compound, theory, remark, unrelaxed work of separation [J/m²]
HfPd on amorphous ZrO2 with 4.5 O/nm² between them, ML-r²SCAN, a learned potential made the glass, 4.37
film of ScMo on Al₂O₃, ML-r²SCAN, a learned potential made the glass, 3.68
film of FeZr on Al₂O₃, ML-r²SCAN, a learned potential made the glass, 3.03
Ru3V on amorphous HfO2, ML-r²SCAN, a learned potential made the glass, 2.36
film of Ni₃Sc on Al₂O₃, ML-r²SCAN, a learned potential made the glass, 2.64
"film of crystalline Hf₃MoC₄ on ZrO₂, with 4.5 interfacial O atoms per nm²", ML-r²SCAN, a learned potential made the glass, 4.08
film of crystalline HfTiN₂ on ZrO₂, ML-r²SCAN, a learned potential made the glass, 2.58
"film of largely disordered LuZr on Al₂O₃, with 7 interfacial O atoms per nm²", ML-r²SCAN, a learned potential made the glass, 3.23
film of crystalline Pd₃WC₄ on Al₂O₃, ML-r²SCAN, a learned potential made the glass, 1.13
"film of Pb₃Ca on ZrO₂, with 2 interfacial O atoms per nm²", ML-r²SCAN, a learned potential made the glass, 2.43
"film of crystalline Mo₃WN₄ on ZrO₂, with 2 interfacial O atoms per nm²", ML-r²SCAN, a learned potential made the glass, 3.37
film of InY on Al₂O₃, ML-r²SCAN, a learned potential made the glass, 2.45